formula, functional, remark, work of separation (WoS) [J m-2]
Pt(111) on Si-ended W5Si3(110) (W5Si3 structure), ML-r2SCAN+rVV10, this method failed a lab check, 4.2
In (101) deposited on BaO-ended BaTiO3 (001), ML-r2SCAN+rVV10, this method failed a lab check, 0.6